Tb3Sc2H5O10 in P1 / ML-DFT-HSE06 (remark: 4f levels left out) / estimated energy band gap: 5.84 eV
Y2MgGe2 in P4/mbm / ML-DFT-r2SCAN / plasma frequency ω_p: 2.62 eV
Pt4CuSn in C2/m, (10-1) surface plane / ML-DFT-r2SCAN / work function Φ: 4.99 eV
TiSnO4 in I4_1md, Al at the Sn position / ML-DFT-HSE06 (remark: further charges may be stable) / trap level E_t − E_v (0/-1): 0.46 eV
Al2GaC3 in Cm / ML-DFT-r2SCAN / average lattice thermal conductivity κ_L at 300 K without isotope scattering (Boltzmann transport equation, r2SCAN): 30.7 W/m·K
amorphous Sr67H25N8 at 1.439 g/cm³ / ML-r²SCAN+rVV10 (remark: a learned potential made the glass) / formation energy per atom (E_form): -0.40 eV/atom
single-layer ZrNCl on an Ir(111) electrode / ML-r²SCAN+rVV10 with HSE06 band edges (remark: this method failed a lab check) / φ_Bn: 0.53 eV
ZnScO2 in P-4m2 / ML-DFT-r2SCAN / plasma frequency ω_p: 3.93 eV
crystalline RuV/a-Al2O3 interface, with 4.5 interfacial O atoms per nm² / ML-DFT-r2SCAN (remark: a learned potential made the glass) / work of adhesion W_ad for rigid separation: 2.22 J/m²
Sc2InP3S12 in P-1 / ML-r²SCANh (remark: without LO-TO splitting) / highest-frequency Γ mode without LO–TO splitting: 614 1/cm
CrFe4PbCl8O6 in I4_1/a / ML-r²SCAN+U / bulk modulus K: 45.1 GPa
Hf8AlIn3Pt12 in P-4m2 / ML-DFT-r2SCAN / plasma frequency ω_p: 3.72 eV
Ac3Cu3P4 in R-3m / ML-DFT (LDA) / heat of formation: -1.00 eV/atom
Au(111) coating on Al-terminated Ti2AlC(0001) / ML-r²SCAN+rVV10 (remark: this method failed a lab check) / work of separation: 2.97 J/m²
hexagonal WS2(0001) on a rhombohedral Sb2Te2Se(0001) substrate / ML-r²SCAN+rVV10 with HSE06 band edges / VBM of the film relative to the substrate: -0.65 eV
TiAgAl in Cmcm / ML-DFT-r2SCAN / plasma frequency ω_p: 3.07 eV
KNaSn2O3 in P213 / ML-r²SCAN+rVV10 (remark: without LO-TO splitting) / highest-frequency Γ mode without LO–TO splitting: 658 1/cm
Te70As19Se11 glass / ML-r²SCAN+rVV10 (remark: a learned potential made the glass) / mass density: 5.45 g/cm3
SrBeTe2 in I-42d / ML-r²SCAN and r²SCAN+rVV10 / high-frequency dielectric constant ε_∞: 6.50
cubic HfN(100)/cubic NaBr(100) / ML-r²SCAN+rVV10 (remark: this method failed a lab check) / work of separation: 0.46 J/m²
Li2B5C2N3 in C2 / ML-DFT-r2SCAN / estimated energy band gap: 1.39 eV
a-Al0.6Ge0.4O1.7/SiGe insulator-semiconductor interface / ML-r²SCAN with hybrid band edges (remark: a learned potential made the glass; this method failed a lab check) / conduction-band offset ΔE_c (insulator relative to the semiconductor): 1.27 eV
glassy La42Ca37Hf21 / ML-DFT-r2SCAN (remark: a learned potential made the glass) / mass density: 5.08 g/cm3
Os(0001) coating on SrF2(110) / ML-r²SCAN+rVV10 with HSE06 band edges / φ_Bn: 4.16 eV
Li2ZnGeS4 in I-4 / ML-DFT-HSE06 / high-frequency dielectric constant ε_∞: 4.47
Si0.8Al0.1Zr0.1O1.47N0.32 glass / ML-r²SCAN+rVV10 (remark: a learned potential made the glass) / formation energy per atom (E_form): -2.64 eV/atom
amorphous SiO2/HfO2 interface modified by an oxide layer of 75 at.% Yb and 25 at.% Mg on a cation basis / ML-DFT-r2SCAN (remark: a learned potential made the glass; this method failed a lab check; the HfO2 is largely crystalline) / ΔV_th: -0.289 V
La0.5Bi0.5ScO3/SrZr0.25Sn0.75O3 on SrZr0.75Sn0.25O3(001) / an ML model of a dielectric-dependent hybrid + spin-orbit coupling (remark: this method failed a lab check) / VBM of the first layer relative to the second layer: 1.21 eV
Cr8ON7 in Fm-3m, N–O exchange defect, charge: 0 / ML-DFT-r2SCAN / E_f (close antisite pair): 0.03 eV
Sr6Hf3Sc3P2N in P31m, neutral N vacancy, N-rich conditions / ML-DFT-r2SCAN / energy of formation: 3.98 eV
MnPt2Zn8 in C2, (021) surface plane / ML-DFT-r2SCAN / surface energy γ: 1.23 J/m²
SrGaPd3Au in Amm2 / ML-DFT-r2SCAN / bulk modulus K: 106 GPa